* (30$\bar{3}$1) CaMo$_{3}$Te$_{3}$ surface (space group P6$_{3}$/m, No. 176): ML-r2SCAN+rVV10 surface energy 0.52 J/m2
* 77.3SiO$_{2}$–17.2La$_{2}$O$_{3}$–5.5Al$_{2}$O$_{3}$ glass (mol%): ML-DFT (r2SCAN) (remark: a learned potential made the glass) predicted gap with tail states 4.50 eV
* K$_{2}$Tl$_{2}$PdO$_{6}$ (space group C2/m, No. 12): ML-hybrid DFT (HSE06) predicted band gap 2.61 eV
* AlSb–GaSb$_{0.75}$As$_{0.25}$ heterointerface on a (001) InP substrate: ML-HSE06 + SOC (remark: this method failed a lab check) electron barrier from the first layer into the second -0.19 eV
* (321) Mo$_{2}$Si surface (space group I4/mcm, No. 140): ML-DFT (r2SCAN) surface energy 2.70 J/m2
* YGa$_{2}$/Ge(111) interface: ML-r2SCAN with HSE06 band edges (remark: this method failed a lab check) electron barrier 0.38 eV
* ZnF$_{2}$(110) on a Gd$_{2}$Ti$_{2}$O$_{7}$(110) substrate, lattice match 2: ML-r2SCAN+rVV10 (remark: this method failed a lab check) work of separation 1.03 J/m²
* (10$\bar{1}$2) PdTa surface (space group P6$_{3}$/mmc, No. 194): ML-r2SCAN+rVV10 work function 4.42 eV
* (111) Y$_{2}$H$_{3}$ surface (space group P4$_{2}$/mcm, No. 132): an ML model of the study of adsorption in HSE06+D4 (starting from r2SCAN's structures) adsorption energy of CO by HSE06+D4 -2.16 eV
* TeSe (space group P1), As on Se's site: ML-hybrid DFT (HSE06) (remark: further charges may be stable) transition level above valence band (0/-1) 0.13 eV
* Mo$_{2}$Mn$_{4}$Al$_{3}$C$_{3}$ (space group C2/c, No. 15): ML-DFT (r2SCAN) predicted band gap 0.00 eV
* PtGe(011) on a Dy$_{2}$O$_{3}$(110) substrate: ML-r2SCAN+rVV10 (remark: this method failed a lab check) work of separation 1.38 J/m²
* Y$_{4}$GaGe (space group P4/mcc, No. 124): ML-DFT (r2SCAN) predicted band gap 0.00 eV
* I41/amd ZrSiO4(110) on I4/mmm K2UO4(001): ML-r2SCAN+rVV10 with HSE06 band edges valence offset (film less substrate) -2.46 eV
* RaLi$_{4}$Ga$_{2}$Si$_{4}$P$_{4}$ (space group P2$_{1}$/c, No. 14): ML-DFT (r2SCAN) bulk modulus 56 GPa
* NiRu$_{6}$Al$_{5}$ (space group Immm, No. 71): ML-DFT (r2SCAN) bulk modulus 228 GPa
* Ti$_{0.45}$Si$_{0.31}$Y$_{0.24}$O$_{1.561}$N$_{0.213}$ glass: ML-r2SCAN+rVV10 (remark: a learned potential made the glass) Young's modulus 113 GPa
* single-layer GaSe on a NbS$_{2}$ electrode: ML-r2SCAN+rVV10 unrelaxed work of separation 0.27 J/m²
* TaAs$_{2}$(20$\bar{1}$)/RuAs$_{2}$(010): ML-r2SCAN+rVV10 with HSE06 band edges (remark: this method failed a lab check) electron barrier -0.02 eV
* La$_{2}$MoO$_{6}$ (space group P321, No. 150), O$_{i}$: ML-hybrid DFT (HSE06) (remark: further charges may be stable) transition level above valence band (+1/0) 1.47 eV
* SrCa$_{3}$SiN$_{4}$ (space group I4$_{1}$/a, No. 88), V$_{N}$, in the growth that favours it most: ML-r2SCAN with HSE06 band edges (remark: further charges may be stable) formation energy with Fermi level in mid gap 0.40 eV
* Rh$_{2}$Sn/In$_{2}$AsP(001) interface: ML-r2SCAN with HSE06 band edges (remark: this method failed a lab check) electron barrier 0.04 eV
* LaRhIn (space group Pnma, No. 62), V$_{Rh}^{×}$, Rh-rich: ML-DFT (r2SCAN) formation energy 1.50 eV
* Na$_{4}$YPu$_{3}$Se$_{2}$S$_{6}$ (space group P$\bar{1}$, No. 2): ML-DFT (r2SCAN) electronic permittivity by r2SCAN 5.75